# Estimates from a network trained on simulations for known or invented materials

## monoclinic Ag7 Cs1 F48 Mg16 Tl8 (space group Pm)
ML-DFT (r2SCAN) results
estimated band gap: 3.17 eV

## Ccce AuSn4(001) on P63/mmc Pt2B(0001)
ML-r²SCAN+rVV10 results
remark: this method failed a lab check
work of separation: 2.56 J/m²

## Pd(100)/monolayer MoTe2 contact
ML-r²SCAN+rVV10 results
unrelaxed work of separation: 1.71 J/m²

## MgGeSe2 (space group Pm)
ML-r²SCAN+rVV10 results
mean lattice thermal conductivity with one isotope of each element at 300 K by the Boltzmann equation in r2SCAN: 5.2 W/(m K)

## TiAl(101)/Si-terminated La2SiO5(010)
ML-r²SCAN+rVV10 with HSE06 band edges results
electron barrier: 1.58 eV

## tetragonal Ag2 Ga1 Ge1 Sr1 (space group I4mm)
ML-DFT (r2SCAN) results
bulk modulus: 66 GPa

## film of crystalline Hf3TaN4 on ZrO2
ML-DFT (r2SCAN) results
remark: a learned potential made the glass; this method failed a lab check
effective work function: 4.08 eV

## Si0.84375Ge0.09375Sn0.0625/Ge on Si0.25Ge0.75(001)
ML-HSE06+SOC results
remark: this method failed a lab check
electron barrier from the first layer into the second: 0.52 eV

## hexagonal Be1 O1 (space group P63/mmc)
ML-r²SCAN+rVV10 results
remark: without LO-TO splitting
top optical phonon: 919 cm-1

## monoclinic C11H19NO5 (space group P21), V_O defect, in the growth that favours it most
ML-r²SCAN with HSE06 band edges results
remark: further charges may be stable
formation energy with Fermi level in mid gap: 1.23 eV

## rhombohedral Al5 Cu3 Fe1 Ir1 (space group R-3m)
ML-DFT (r2SCAN) results
bulk modulus: 147 GPa

## rhombohedral Li5 S1 Sb4 (space group R-3m)
ML-r²SCAN+rVV10 results
estimated band gap: 0.00 eV